Estimated by a model fitted to DFT

| crystal | method | remark | work of separation [J/m²] |
|---|---|---|---|
| hexagonal PtSn (10-11) with a cubic NdMg2 (100) overlayer | estimated r2SCAN+rVV10 | - | 3.1 |
| cubic ScSb (100) with a cubic Sc3InN (100) overlayer | estimated r2SCAN+rVV10 | - | 1.6 |
| cubic LuRh2 (110) with a cubic LaMg3 (100) overlayer | estimated r2SCAN+rVV10 | - | 3.3 |
| orthorhombic Rb2PtS2 (001) with a cubic ZrC (100) overlayer | estimated r2SCAN+rVV10 | this method failed a lab check: work of separation | 0.4 |